Estimates, from a fitted model

Columns: ML-estimated band gap [eV]; ML-estimated melting point [K]
MgIn2P2 = 1.08, 1176
Zn0.57Hg0.43Se = 0.93, 1300
KEr2Cu3O5 = 3.15, 1644
cubic Mg2Ge0.73Si0.27 (Fm-3m) = 0.70, 1349
Rb2Hg6S7 (P42nm) = 1.56, 934
B4Ge0.14Si2.86O12 = 7.47, 1150
NdFeTe2O = 0.38, 1341
Rb2Sb8Se3 = 1.15, 742